Machine-learning estimates.

BaBi2S4 (space group Fm-3c) was studied in ML-r²SCAN+rVV10, where its shear elastic modulus equals 15 GPa.

SrCrTeO6 (space group Cc) was studied in ML-r2SCAN meta-GGA, where its shear elastic modulus equals 48 GPa.

Within ML-r²SCAN+rVV10, Ce₂TlCs₃Se₆ (space group No. 180) is found to have a shear elastic modulus of 14 GPa.

Within ML-r2SCAN meta-GGA, Bi₂Fe₂₀Hf₃Y₃As₁₀ (space group No. 12) is found to have a shear elastic modulus of 51 GPa.